Surrogate-model predictions

Formula	System	Theory	Result
β-Si3N4	substitutional Mg on the Si site with I on the N sublattice as its nearest neighbour	ML-HSE06	complex binding energy for total charge -2 0.93 eV
monoclinic HfO2	Be occupying one Hf site with one C atom in an interstitial position as its nearest neighbour	ML-estimated HSE06	binding energy (positive if they attract) (Be_Hf(-2) + C_i(+2) → Be_Hf–C_i(0)) 3.83 eV